{"formula": "Ti2Ga/GaAs(110) interface", "xc": "ML-r2SCAN with HSE06 band edges", "remark": "this method failed a lab check", "electron barrier [eV]": 0.43}
{"formula": "ZrPd3 on Si(111)", "xc": "ML-r2SCAN with HSE06 band edges", "remark": "this method failed a lab check", "electron barrier [eV]": 0.58}
{"formula": "Zr5Ge3/O-terminated diamond(111) interface", "xc": "ML-r2SCAN with HSE06 band edges", "remark": "this method failed a lab check", "electron barrier [eV]": 3.62}
{"formula": "YAg/6H-SiC(0001) interface", "xc": "ML-r2SCAN with HSE06 band edges", "remark": "this method failed a lab check", "electron barrier [eV]": 1.07}